The numbers that follow are not calculations or measurements: all are machine-learned estimates of what the specified method would give. Some random noise has been added.

The entry for a pair of adjacent defects in monolayer WSe2 comprising an adsorbed C atom and one Al atom adsorbed on the sheet records the ML-HSE06 pair binding strength (energy by which the neutral pair lies below its separate neutral constituents) as 3.8 eV.
We consider the Ca(111)/Al-ended 211 MAX-type V2AlC(0001) interface after the addition of 1.1e15 C atoms per square centimetre (remark: not checked against measurements), for which the ML-r2SCAN work of adhesion (energy per area to part the interface into relaxed surfaces, leaving the impurity where the energy is lower) is about 1.0 J/m2.
Evaluating the segregation energy (best interface site versus semiconductor bulk, negative values favour pile-up) for an extra Sc atom between lattice sites at the interface between ScGe and Si(001) (remark: an idealized interface) with ML-r2SCAN gives about -1.60 eV.
At the ML-r2SCAN level, the segregation energy (negative when the best interface site is more stable than a site inside the semiconductor) for the Ta_i defect in the interfacial region of TiAl (L10)/SiGe(110) (remark: an idealized interface) is about -1.70 eV.
Based on ML-HSE06, the defect binding energy (pair and separate parts all uncharged, positive means bound) for a defect pair in β-Si3N4 with substitutional P on the Si site next to interstitial Hf is estimated at 0.90 eV.
For the interface segregation energy of an extra Na atom between lattice sites located at the Si(110)/Ta boundary (remark: an idealized interface), ML-r2SCAN yields about -1.3 eV.
For a system consisting of the Ir(001)/Fe2P-type Pd2Si(0001) boundary decorated with Cl at 4.6 atoms per nm² (remark: not checked against measurements), the ML-r2SCAN relaxed interfacial work of separation is 0.99 J/m2.
Here the dopant segregation energy (positive if the dopant prefers the semiconductor interior to every interface site) for one Sn atom in place of a host Si atom at the buried interface of HfSi-covered SiGe(110) (remark: an idealized interface) is given by ML-r2SCAN as -0.4 eV.
System: Zr-ended Zr2SnC(0001) (211 MAX structure) covered first with 1.3e15 Al atoms per square centimetre and then with Tl(0001) (remark: not checked against measurements); functional: ML-r2SCAN; work of separation (relaxed, with the impurity staying on whichever surface gives the lower energy): about 1.3 J/m².
ML-r2SCAN predicts the bulk-to-interface segregation energy for the Cu_i defect placed at the K (bcc)-on-Si(111) interface (remark: an idealized interface) to be -1.1 eV.
Within the ML-HSE06 approximation, the complex binding energy (sum of the two neutral formation energies minus that of the neutral pair) for a pair of adjacent defects in zinc-blende ZnTe comprising the O interstitial and Zr on the Zn sublattice takes the value about 4.25 eV.
For the Zn(0001)/YF3(010) (β-YF3 structure) interface after the addition of an amount of C equivalent to 0.65 ML (remark: not checked against measurements), ML-r2SCAN gives the impurity-modified work of separation as 0.3 J/m².
